Machine-learning estimates, not calculations

P63mc KSnAs(10-10) on I4/mmm Ba2ZrO4(001) was studied in estimated r2SCAN+rVV10, where its W_sep equals 0.7 J/m².
Within estimated r2SCAN+rVV10, Fm-3m dysprosium dihydride (110) on top of Cmcm titanium disilicide (010) is found to have a W_sep of 2.4 J/m².
Pm-3m SmRh(111) on top of P4_2/mnm molybdenum dioxide (101) was studied in estimated r2SCAN+rVV10, where its W_sep equals 3.4 J/m².
Fm-3m mercury polonide (110) on top of I4_1/amd hafnium silicate (100) was studied in estimated r2SCAN+rVV10 (remark: this method failed a lab check: work of separation), where its W_sep equals 0.6 J/m².
Pm-3m Ni3Ge(110) on top of P-4m2 InGaP2(112) [zincblende (110)] was studied in estimated r2SCAN+rVV10 (remark: this method failed a lab check: work of separation), where its W_sep equals 3 J/m².
Within estimated r2SCAN+rVV10, Pm-3m HoMg(110) on top of Fm-3m yttrium phosphide (100) is found to have a W_sep of 1.5 J/m².
Within estimated r2SCAN+rVV10, Im-3m Nb(100) on P6/mmm AlB2(10-12) is found to have a W_sep of 4.2 J/m².
P4/mmm BaNb4O6(001) on top of Pm-3m Ti3AlC(100) was studied in estimated r2SCAN+rVV10, where its W_sep equals 3.5 J/m².
Within estimated r2SCAN+rVV10, F-43m gallium arsenide (110) on top of Fd-3m zinc aluminate (110) is found to have a W_sep of 1.2 J/m².
I4/m Nb5Te4(110) on top of Pbcn FeAl3Si2(100) was studied in estimated r2SCAN+rVV10, where its W_sep equals 1 J/m².
Within estimated r2SCAN+rVV10, Pc Ag2ZnSiO4(010) on top of P4_2/nmc zirconia(100) is found to have a W_sep of 1.8 J/m².
Within estimated r2SCAN+rVV10, P6/mmm yttrium diboride (11-20) on top of Fd-3m LaRh2(100) is found to have a W_sep of 3.1 J/m².
R-3m Pt3Te4(0001) on top of P-3m1 neodymium oxysulfide (0001) was studied in estimated r2SCAN+rVV10 (remark: this method failed a lab check: work of separation), where its W_sep equals 0.6 J/m².
Within estimated r2SCAN+rVV10, P42/mnm RuO2(100) on Pm-3m MgPd(110) is found to have a W_sep of 3 J/m².
Fm-3m Ir(100) on Pm-3m LaZn(111) was studied in estimated r2SCAN+rVV10, where its W_sep equals 4.3 J/m².
Within estimated r2SCAN+rVV10, I4/mcm diiron boride (101) on top of Cmcm chromium monoboride (111) is found to have a W_sep of 6 J/m².